{"formula": "trigonal magnesium selenide (MgSe)", "sg": "P3221", "xc": "ML-r2SCAN+rVV10", "energy difference between the first and second conduction bands [eV]": 1.06}
{"formula": "triclinic Re18H16F2N2O10", "sg": "P-1", "xc": "ML-r2SCAN+rVV10", "energy difference between the first and second conduction bands [eV]": 0.20}